Predictions of a model fitted to DFT for real and hypothetical materials (not simulated directly).

GdNO4 (I41/a)
functional: ML-r2SCAN, with HSE06's ε∞
static dielectric constant: 11.5

H$_{2}$SeO$_{3}$ (#19)
functional: ML-r²SCAN
static dielectric constant: 6.7

Li$_{6}$MoO$_{6}$ (#148)
functional: ML-r²SCAN
static dielectric constant: 16.5

RbNaLaNbO$_{5}$ (#129)
functional: ML-HSE06
static dielectric constant: 13.9

ordered Ba$_{0.125}$Ca$_{0.875}$Ge$_{2}$O$_{5}$ (#8)
functional: ML-r²SCAN
static dielectric constant: 11.9

Na$_{2}$La$_{2}$HfCO$_{10}$ (#2)
functional: ML-r2SCAN and HSE06
static dielectric constant: 12.1

Y4Ga2PdPt2O15 (R-3)
functional: ML-r2SCAN and HSE06
static dielectric constant: 17.6

MgGa2HfN4 (Pc)
functional: ML-r²SCAN
static dielectric constant: 10.5

Na2CdZn3Ga2S8 (P1)
functional: ML-r2SCANh
static dielectric constant: 7.8

Ba$_{2}$ScAlO$_{5}$ (#8)
functional: ML-r²SCAN
static dielectric constant: 18.0

Rb$_{4}$TeO$_{5}$ (#2)
functional: ML-r2SCAN+U, with HSE06's ε∞
static dielectric constant: 8.9

Ba4Sr2Hg3Se9 (Pm)
functional: ML-r2SCAN+rVV10
static dielectric constant: 15.5

CaMgTe2 (R-3m)
functional: ML-r²SCAN
static dielectric constant: 15.3

LaGaN$_{2}$ (#122)
functional: ML-r²SCAN
static dielectric constant: 27.7

CuSiO$_{3}$ (#62)
functional: ML-r²SCAN
static dielectric constant: 6.9

NaZnInF$_{4}$ (#11)
functional: ML-r2SCAN+U and HSE06
static dielectric constant: 13.1